# Output of a DFT surrogate for real and hypothetical materials (not calculations)

With ML-RPBE, we obtain for the (001) surface of tetragonal CrPd₆Ag [P4/mmm, no. 123] a RPBE adsorption energy of C of 2.1 eV. With ML-r2SCAN meta-GGA, we obtain for the (001) surface of Y2Ag2Al [Immm] a DFT-r2SCAN adsorption energy of atomic oxygen of -2.9 eV. Calculations on the (100) surface of ZrCoRuGa [F-43m] with ML-RPBE yield a ΔE_ads(CH₃) at the RPBE level of 0.4 eV. With ML-RPBE, we obtain for the (101̄0) surface of hexagonal BTa₃N₂ [P6₃/mmc, no. 194] a RPBE adsorption energy of O of -2.0 eV. Calculations on the (101) surface of W5Zn3 [I4/mcm] with ML-RPBE yield a RPBE adsorption energy of S of -2.7 eV. Calculations on the (101) surface of orthorhombic DyPdIn [Pnma, no. 62] with ML-RPBE yield a ΔE_ads(CO) at the RPBE level of -1.1 eV. Calculations on the (112) surface of tetragonal LuBi₂O₄I [P4/mmm, no. 123] with an ML model of the study of adsorption in HSE06 (starting from r2SCAN's structures) yield an adsorption energy E_ads of CO calculated with the HSE06 hybrid functional of -0.3 eV. Calculations on the (101̄3) surface of trigonal CuMn₃Sb₄ [P3̄m1, no. 164] with ML-RPBE yield a RPBE adsorption energy of H of 0.1 eV. With an ML model of the study of adsorption in HSE06+D4 (starting from r2SCAN's structures), we obtain for the (001) surface of tetragonal HfZr₉In₂ [P4/mmm, no. 123] a HSE06-D4 adsorption energy of OH of -2.4 eV. With an ML model of the study of adsorption in HSE06+D4 (starting from r2SCAN's structures), we obtain for the (111) surface of tetragonal Ti₁₀PdPt₄Rh [P4̄m2, no. 115] a HSE06-D4 adsorption energy of COOH of -3.1 eV. Calculations on the (112̄3) surface of rhombohedral Ti₂Nb₂C₃ [R3̄m, no. 166] with an ML model of the study of adsorption in HSE06 (starting from r2SCAN+rVV10's structures) yield an adsorption energy E_ads of CO calculated with the HSE06 hybrid functional of -2.6 eV. Calculations on the (101) surface of orthorhombic Tm₂BeSi₃ [Fmmm, no. 69] with an ML model of the study of adsorption in HSE06+D4 (starting from r2SCAN's structures) yield an O adsorption energy (HSE06+D4) of -2.0 eV. With ML-RPBE, we obtain for the (001) surface of orthorhombic Th₃As₅S [Pmmn, no. 59] a RPBE adsorption energy of H of 0.1 eV. With an ML model of the study of adsorption in HSE06+D4 (starting from r2SCAN's structures), we obtain for the (210) surface of cubic Sn₆GeO₈ [F4̄3m, no. 216] a HSE06-D4 adsorption energy of OH of 0.3 eV. Calculations on the (010) surface of monoclinic CuCa₂GeW₄O₁₆ [P2/c, no. 13] with an ML model of the study of adsorption in HSE06+D4 (starting from r2SCAN's structures) yield a HSE06-D4 adsorption energy of CO of -0.6 eV. With an ML model of the study of adsorption in HSE06+D4 (starting from r2SCAN's structures), we obtain for the (010) surface of AcIO5 [C2/c] a HSE06-D4 adsorption energy of NH₃ of -1.4 eV. Calculations on the (110) surface of cubic Fe₇Co [Im3̄m, no. 229] with ML-r2SCAN meta-GGA yield a DFT-r2SCAN adsorption energy of atomic hydrogen of -0.8 eV. With an ML model of the study of adsorption in HSE06+D4 (starting from r2SCAN's structures), we obtain for the (10-11) surface of Ni5Rh10Au3 [P-3m1] a N adsorption energy (HSE06+D4) of -0.4 eV. With ML-RPBE, we obtain for the (100) surface of MgBeSn2P4 [I-4] a RPBE adsorption energy of O of -1.0 eV. Calculations on the (001) surface of tetragonal HfTa₂N [P4/nmm, no. 129] with ML-RPBE yield a RPBE adsorption energy of O of -0.2 eV. With an ML model of the study of adsorption in HSE06+D4 (starting from r2SCAN+rVV10's structures), we obtain for the (110) surface of tetragonal Co₈Si [I4/mmm, no. 139] an O adsorption energy (HSE06+D4) of -0.3 eV. With ML-RPBE, we obtain for the (130) surface of tetragonal Ba₈SrIn₄N [I4/m, no. 87] a ΔE_ads(CH₃) at the RPBE level of 0.5 eV. With an ML model of the study of adsorption in HSE06 (starting from r2SCAN's structures), we obtain for the (011) surface of orthorhombic Cd₂SnGeAs₂P₂ [I2₁2₁2₁, no. 24] an adsorption energy E_ads of CO calculated with the HSE06 hybrid functional of -0.4 eV. Calculations on the (201) surface of LaZrN2 [Pmmn] with ML-RPBE yield a RPBE adsorption energy of H of -0.6 eV.